Surrogate-model predictions

| compound | space group | functional | electron effective mass m* [m_e] |
|---|---|---|---|
| GeO2Cl2 | P-1, No. 2 | ML-r2SCAN+rVV10 | 1.01 |
| calcium tin arsenide (Ca14Sn3As12) | R3, No. 146 | ML-r2SCAN+rVV10 | 2.07 |
| C10H19Br2N3 | P21 | ML-r2SCAN+rVV10 | 6.5 |
| C15H16N5O3 | P-1, No. 2 | ML-r2SCAN+rVV10 | 9.2 |
| magnesium titanium selenide (Mg6TiSe8) | Fm-3m, No. 225 | ML-r2SCAN+rVV10 | 1.79 |
| SnGe6Si | I-42m | ML-DFT-r2SCAN | 0.110 |
| sodium zinc manganese oxide (Na2ZnMn2O6) | C2/m, No. 12 | ML-r2SCAN+U | 2.64 |
| Si11H14Se2O | C2/c, No. 15 | ML-r2SCAN+rVV10 | 1.59 |
| Cu5Co2Cd2SiO13 | P2_1, No. 4 | ML-r2SCAN+U | 3.5 |
| SrLaAuSe3 | Cmcm | ML-r2SCAN+rVV10 | 0.45 |
| Ra3CaO4 | C2/m | ML-DFT-r2SCAN | 0.54 |
| copper manganese hafnium sulfide (Cu2MnHfS4) | F-43m, No. 216 | ML-r2SCAN+rVV10 | 1.08 |
| AlVW2O8 | P2/c | ML-r2SCAN+U | 5.6 |
| ScGeSbO6 | P-31c, No. 163 | ML-DFT-r2SCAN | 0.85 |
| Ca3MoO5 | C2/c | ML-DFT-r2SCAN | 4.8 |
| potassium yttrium plutonium telluride (K3YPu2Te6) | C2/m, No. 12 | ML-DFT-r2SCAN | 20.0 |